Surrogate-model predictions

| Crystal | Space group | Case | Functional | Migration barrier [eV] |
|---|---|---|---|---|
| GaSb | F-43m | Pd migration by the interstitial mechanism, zinc-blende, charge +2 | estimated r2SCAN | 0.53 |
| CdTe | F-43m | Sn migration by the interstitial mechanism, zinc-blende, charge +2 | surrogate r2SCAN | 0.89 |
| bulk 2H-MoS₂ | P6₃/mmc | Clᵢ migration, q = -1 | estimated HSE06 | 1.01 |
| Y3Al5O12 | Ia-3d | Cr migration by the interstitial mechanism, garnet, charge +2 | surrogate r2SCAN | 0.88 |
| ZrO2 | P21/c | C migration by the interstitial mechanism, monoclinic, charge 0 | ML-HSE06 | 2.16 |
| diamond-cubic Ge | Fd-3m | Pᵢ migration, q = -1 | estimated HSE06 | 0.71 |
| zinc-blende ZnS | F-43m | Hfᵢ migration, q = +3 | ML-predicted r2SCAN | 1.42 |
| monoclinic HfO₂ | P2₁/c | Biᵢ migration, q = +3 | ML-HSE06 | 2.3 |
| hexagonal BN | P6₃/mmc | Ptᵢ migration, q = +1 | ML-predicted r2SCAN | 0.39 |
| ZnSe | F-43m | W migration by the interstitial mechanism, zinc-blende, charge +6 | surrogate r2SCAN | 2.06 |
| wurtzite GaN | P6₃mc | Coᵢ migration, q = +3 | ML-predicted r2SCAN | 1.87 |
| wurtzite ZnO | P6₃mc | Ruᵢ migration, q = +4 | ML-r2SCAN | 1.54 |
| zinc-blende GaAs | F-43m | Ga-vacancy-assisted migration of Ga-site Cu, q = -5 | surrogate r2SCAN | 1.87 |
| 4H-SiC | P6₃mc | Biᵢ migration, q = +3 | ML-predicted r2SCAN | 2.9 |
| wurtzite AlN | P6₃mc | Al-vacancy-assisted migration of Al-site Cd, q = -4 | surrogate HSE06 | 2.42 |
| fcc Au | Fm-3m | Au-vacancy-assisted migration of Au-site Mo | ML-r2SCAN | 1.06 |